Machine-learning estimates, not calculations

formula	case	theory	remark	ε(-2/-3) − E_V [eV]
monoclinic HfO2	Cu on Hf's site next to Y on Hf's site	ML-estimated HSE06	shallow levels aren't counted	2.32